Estimates, from a fitted model

compound | ML-estimated thermal conductivity [W/mK]
Pb₃Yb₄O₉: 2.73
CuReO₃: 4.22
Nd₀.₀₂Yb₀.₉₈VO₄: 4.18
TbAgIBr₃: 0.407
Ba2O: 5.4
KLu(SO₄)₂: 2.36
Ca₄Ga₃GdO₁₀: 2.45
Mn3Ti3Sb3Sn2Pd3: 2.74